| Crystal | Theory | Remark | Work of separation [J/m^2] |
|---|---|---|---|
| fcc Cu(110) with a cubic GaAs(111)A overlayer, fit 4 | ML-r²SCAN+rVV10 | this method failed a lab check | 2.14 |